# Machine-learning estimates for materials that may not exist

[ML-r2SCAN+rVV10] triclinic B3H14FCu2InN2O7 (space group #2): elastic constant (C66) = 16.9 GPa
[ML-r2SCAN with HSE06 band edges] In2AsP(001) covered by Hf3Rh5 (remark: this method failed a lab check): hole barrier = 0.77 eV
[ML-DFT-r2SCAN] tetragonal Rb2CdGeS4 (space group #121): magnetic moment = 0.000 μB/atom
[ML-HSE06+SOC] In0.25Ga0.75As0.75Sb0.25/InxGa1−xP (x = 0.625) interface, pseudomorphic on InP(001): predicted second layer's gap = 1.34 eV
[ML-DFT-r2SCAN] tetragonal CaAg2V4Se12 (space group #125): vibrational free energy (200 K) = -0.5 meV/atom
[ML-DFT-r2SCAN] monoclinic Li2Ge(OH)6 (space group #14), at 300 K: lattice thermal conductivity in 100 nm grains = 3.18 W/(m K)
[ML-DFT-r2SCAN] Ca2Cu4ZnGe3 (space group P-4m2): lowest plasmon = 14.0 eV
[ML-DFT-r2SCAN] Ta2Pd4Ag (space group C2/m): longitudinal sound speed = 4.59 km/s